Surrogate-model predictions

compound, case, functional, remark, E(-4/-2) - E_VBM [eV]
monoclinic hafnium oxide, nitrogen-nitrogen pair (N_i–N_i), surrogate DFT-HSE06, shallow levels aren't counted, 4.1